Hf2SrK2Te6 (space group C2/m, monoclinic) was studied in ML-r2SCAN+rVV10, where its predicted direct band gap with SOC equals 1.29 eV.
Within ML-r2SCAN, ScAlGa (space group Cmcm) is found to have a reflectance dip wavelength of 509 nm.